Estimates for ideal, clean interfaces

According to ML-estimated r²SCAN+rVV10, cubic La (110) grown on bcc Cr (100) has a W$_{sep}$ of 2.25 J m-2.